Estimated by a model fitted to DFT

[estimated r2SCAN+rVV10] Al(111) on HfN(001) (remark: this method has passed no lab check, and failed one on pairs that react): W_sep = 2.06 J/m2
[estimated r2SCAN+rVV10] PtIn2(110) [Fm-3m] with a TaMoN(001) [P4/nmm] overlayer: W_sep = 1.42 J/m2